- trigonal AgKGeF6 (P312): ML-hybrid DFT (HSE06) predicted energy gap 5.00 eV
- Ta3S2(010)/SiGe(110) Schottky contact: ML-r²SCAN+rVV10 with HSE06 band edges (remark: this method failed a lab check) Schottky barrier Φn 0.69 eV
- triclinic Nb2Ti3O9 (P-1): ML-r²SCAN+U conduction-band effective mass 2.9 mₑ
- orthorhombic rubidium cadmium trichloride (Pnma), (120) surface plane: ML-DFT (r2SCAN) IP 7.14 eV
- Er4Ag3Si2 (P2/m), (10-1) surface: ML-DFT (r2SCAN) γ_surf 1.21 J/m2
- orthorhombic Sc2Na3Sb3Se9 (Cmmm), (021) surface plane: ML-r²SCAN+rVV10 γ_surf 0.42 J/m2
- orthorhombic ordered Mg0.5Zn1.5BO3F (Pnma): ML-hybrid DFT (HSE06) predicted energy gap 5.27 eV
- amorphous As15Ge7Te78: ML-r²SCAN+rVV10 (remark: a learned potential made the glass) Young's modulus 19.0 GPa